{"compound": "amorphous Zr57La43 oxide", "method": "ML-r²SCAN", "remark": "a learned potential made the glass", "dielectric constant κ (static)": 25}
{"compound": "O12Pb5V3", "space_group": "P6_3/m, hexagonal", "system": "at 300 K", "method": "ML-r²SCAN", "lattice thermal conductivity κ_pure of isotopically pure material [W/m·K]": 0.8}